# ML estimates for possibly hypothetical materials (not calculations)

Calculations on rhombohedral SbTe₂ in R3̄m with ML-r²SCAN+rVV10 yield a 400–700 nm absorption cross section per volume of a sphere in water in the small-particle limit of 9.7 μm²/μm³.
Calculations on tetragonal YMnSi₂ in P4/mmm with ML-r2SCAN meta-GGA yield a 400–700 nm absorption cross section per volume of a sphere in water in the small-particle limit of 14.0 μm²/μm³.
Calculations on tetragonal Ir₂LuSi₂ in P4/nmm with ML-r2SCAN meta-GGA yield a 400–700 nm absorption cross section per volume of a sphere in water in the small-particle limit of 17.3 μm²/μm³.
Calculations on tetragonal InSr₂Si₂ in P4/mbm with ML-r2SCAN meta-GGA yield a 400–700 nm absorption cross section per volume of a sphere in water in the small-particle limit of 16.5 μm²/μm³.